Estimates, from a fitted model

For each compound: ML-estimated band gap [eV]; ML-estimated shear modulus [GPa]; ML-estimated Debye temperature [K]
RbPAuSe3, 2.0, 9.1, 139
Zr0.2Sn0.8S2, 1.8, 23.4, 254
AgLuSe2 (No. 166), 1.8, 23.8, 190
Ti0.3021Sn0.7049S2 (No. 164), 1.3, 23.7, 262
NaLiHgS2, 2.2, 16.0, 220
Dy(InSe2)3, 1.1, 21.1, 202
Cs2V0.95Pr0.05CuO4, 1.9, 17.1, 234
RbP3(TeO6)2, 4.4, 25.6, 325
GaS0.03N0.97, 3.2, 113, 617
Cs0.03Rb0.97Cl, 8.3, 7.5, 166
LiBi3(IO2)2, 2.4, 22.4, 185
GdN0.97O0.03, 1.4, 105, 431
La2SrO4, 5.0, 48.1, 364
AlBiSBr4, 2.3, 7.4, 135
Ta0.8Nb1.2CoO6, 2.6, 76, 473
ZnInF3, 4.1, 27.7, 296
CsGdGeSe4, 2.4, 11.9, 159
Ce0.9Bi0.1O1.975, 2.9, 74, 422
Bi0.46As1.54Se1.8S1.2, 1.3, 15.4, 191
Cu2NiGeSe4, 1.1, 24.5, 251
Ba2Sc0.8In0.2SbO6, 4.1, 93, 503
BeP2Ge, 1.8, 67, 554
La1.25Ti3Bi2.75O12, 3.6, 62, 385
CaCuSF (No. 129), 3.2, 39.5, 383